ML estimates for materials that may not exist (not calculations)

ML-r2SCAN+rVV10 predicts that KSe (#140) has an electron mass (along c) of 0.257 m_e.